Estimates, from a fitted model

ML-estimated electron effective mass [m₀]
Ca3RbSbO6, 0.481
BeSr2P2, 0.51
Ca3Mg16SnSb14, 0.348
EuSb2Te4, 0.207
SbO, 0.451
SH4, 0.86
BaZnSeO, 0.306
HfB6H13S2, 1.24
B4.222C0.99N0.01, 1.42
GaAs0.17P0.83, 0.298
BiRb3S3, 1.33
Ga2CdS2Se2, 0.185
Ru3CeS4, 3.30
AgLu5S8, 0.55
Al2Fe2.83Co0.17Si3, 2.23
Hf3Gd2Br6N4, 1.78